Machine-learning estimates, not calculations

Calculations on vacancy-mediated scandium diffusion on the tantalum sublattice in cubic tantalum monocarbide [Fm-3m] (rock-salt) with ML-predicted r2SCAN yield a migration barrier of 4.91 eV.